Machine-learning estimates, not calculations

Crystal  Method  Work of separation [J m-2]
P213 CoSi(111) deposited on Fd-3m TiW(100) [bcc (100)]  ML-predicted r2SCAN+rVV10  4.77